Machine-learning estimates, not calculations

With ML-predicted HSE, we obtain for Sn migration by the vacancy mechanism in SiC (F-43m) (3C, on C's site, paired with a vacancy of C, charge 0) a migration barrier of 6.38 eV.

Calculations on Sr on Si's site next to interstitial H in α-quartz SiO2 (P3221) with ML-HSE yield an Eb (> 0 is attractive) for EF at the CBM of -0.98 eV.

Calculations on an interstitial vanadium atom adjacent to a beryllium substitutional on gallium in hexagonal GaN with ML-estimated HSE (remark: shallow levels aren't counted) yield a trap level Et − Ev (+2/+1) of 2.05 eV.

With ML-estimated HSE, we obtain for Na on B's site next to interstitial O in h-BN (P63/mmc) (remark: shallow levels aren't counted) a trap level Et − Ev (+1/0) of 0.62 eV.

With ML-predicted HSE, we obtain for B on Ga's site next to interstitial N in beta-Ga2O3 (C2/m) an Eb (> 0 is attractive) for Fermi level at the host's own trapped hole's level of 1.43 eV.

With ML-estimated HSE, we obtain for vacancy-mediated chlorine diffusion on the carbon sublattice in diamond-cubic C (q=+1) a migration barrier of 7.28 eV.

Calculations on an interstitial nickel atom adjacent to a carbon substitutional on nitrogen (Ni_i–C_N) in wurtzite AlN with ML-HSE yield an Eb (> 0 is attractive) for EF at the CBM of 0.47 eV.

Calculations on a nitrogen substitutional on sulfur adjacent to a lutetium substitutional on tungsten (NS–LuW) in tungstenite (WS2) (P63/mmc, no. 194) with surrogate HSE yield an Eb (> 0 is attractive) for (Lu_W-N_S)[0] from Lu_W[−1] + N_S[0] + h⁺ of 0.61 eV.